Estimates, from a fitted model

Columns: ML-estimated volume per atom [Å³]; ML-estimated heat of formation [eV/at.]; ML-estimated thermal conductivity [W/(cm K)]; ML-estimated polycrystalline shear modulus [GPa]
Na5ScMo4O16 = 14.47 -2.3 0.018 25.1
YH3Br3N (P-1, No. 2) = 19.80 -1.3 0.013 9.3
F11KSnZr2 = 15.74 -3.5 0.010 14.8
SmSiNi2 = 16.43 -0.70 0.19 43.2
Y3Cu3P4 (I-43d, No. 220) = 17.35 -1.1 0.034 62
HoCoS3 (Pnma) = 17.80 -1.4 0.023 46.9
Ca6As4CuBr6 = 26.6 -1.6 0.0077 17.7
Er2FeS4 (Fd-3m, No. 227) = 22.6 -1.8 0.020 29.8
Na6Sm5B3Mo4O23 = 12.59 -2.7 0.022 44.3
ErPdAs2 (Cmcm, No. 63) = 18.89 -1.0 0.10 40.3
Na2ZrH10O8 = 9.37 -1.6 0.017 17.2
Mn0.0592Al0.6808Fe0.95Si0.31 = 11.96 -0.37 0.08 105
RbSr2(VO3)5 (Pc, No. 7) = 15.13 -2.6 0.015 25.0
ErPtAs = 19.79 -1.3 0.056 53
Yb3ZnO = 21.8 -1.4 0.058 36.8
Ca4Si6Co6F2O21 (P63/m) = 11.55 -2.7 0.025 52
H9C4O = 8.37 -0.22 0.035 4.52
Tb5Ni2Sb (I4/mcm, No. 140) = 24.6 -0.61 0.024 26.1
ErZn2 = 19.73 -0.44 0.22 41.8
Cu3H2OS = 11.76 -0.45 0.011 20.4
Te2As2Cr8PO2F12 = 15.19 -2.1 0.018 29.4
Eu0.4Sr0.6Cd2Sb2 = 29.6 -0.57 0.012 19.9
NdTi4H4O6 = 9.79 -2.3 0.025 68
Ir16AuC4 = 13.00 0.04 0.24 150